K6CaCl8 (Fm-3m, #225) / ML-r²SCAN+rVV10 shifted to the HSE06 gap / onset of direct absorption at 1 per μm: 6.7 eV
CaCu6Ga2 (P4/mmm) / ML-DFT (r2SCAN) / volume: 15 Å³/atom
AmSnMoPbO8 (P-1, #2) / ML-DFT (r2SCAN) / magnetisation: 0.38 T
La2IrZn5 (C2/m) / ML-DFT (r2SCAN) / interband ε2 (1.25 eV): 33
cubic InAs(111)A on a monoclinic Bi2O3(010) substrate / ML-r²SCAN+rVV10 with HSE06 band edges / conduction offset (film less substrate): -1.1 eV
Y5AsSe5 (C2/m, #12) / ML-r²SCAN+rVV10 / interband ε2 (1.5 eV): 1.3
YRh6Sb3As (P-6m2) / ML-DFT (r2SCAN) / interband ε2 (5 eV): 9
Ga0.375Al0.625As0.1875P0.8125/GaAsP (P content 43.75%) heterojunction, coherently strained to (001)-oriented In0.0625Ga0.9375As / ML-HSE06 + SOC / estimated second layer's gap: 1.6 eV
SrCuSbSSe2 (P21/m) / ML-DFT (r2SCAN) / mean longitudinal polar phonon: 21 meV
film of CoAl(110) on Ti5Si3(10−10) (Mn5Si3 type) / ML-r²SCAN+rVV10 (remark: this method failed a lab check) / contact angle: 62 degrees
La4Zn3Ga10Pt3 (Ibam) / ML-DFT (r2SCAN) / absorption of a small sphere in water (700 to 1350 nm): 4.8 μm²/μm³
trigonal PtS2(0001) on a tetragonal YPO4(100) substrate / ML-r²SCAN+rVV10 with HSE06 band edges / conduction offset (film less substrate): -4.0 eV
MgBrCl (P63mc, #186) / ML-r²SCAN + SOC / r2SCAN gap with the coupling: 5.6 eV
NiSc2Se4 (Fd-3m, #227) / ML-DFT (r2SCAN) / size of the spin polarisation at Fermi level: 8 %
ordered AlAs0.5Sb0.5 (R3m, #160), As vacancy, Δμ at the growth limit of lowest defect ΔH_f / ML-r²SCAN+rVV10 with HSE06 band edges (remark: further charges may be stable) / formation energy with Fermi level at valence band top (charge +2): 2.6 eV
SrCuAu4 (F-43m) / ML-DFT (r2SCAN) / mean field temperature: 43 K
SrCa2Cr3O12 (P-4, #81), T = 300 K / ML-DFT (r2SCAN) / lattice thermal diffusivity: 0.5 mm²/s
Li3La(BO3)2 (P21/c, #14) / ML-r²SCAN + SOC / valence spin splitting coefficient α: 0.000 eV Å
CsSbAl2O6(100) surface (Pmn21, #31) / ML-DFT (r2SCAN) / tensile surface stress averaged over directions: -0.2 N/m
Cd7Si34As18 (Pm, #6) / ML-DFT (r2SCAN) / size of hydrostatic d: 1.0 pC/N
TaRuP (F-43m, #216) / ML-DFT (r2SCAN) / vibrational free energy (1000 K): -317 meV/atom
CsW3I3Cl4 (P-31c, #163) / ML-r²SCAN+U+rVV10 / elastic constant (C33): 25 GPa
Sc6Sn2As (P-62m, #189) / ML-DFT (r2SCAN) / reflectance (dip in reflectance): 39 %
RaLaW9N7 (C2) / ML-DFT (r2SCAN) / resistivity times mean free path: 36 ×10⁻¹⁶ Ω m²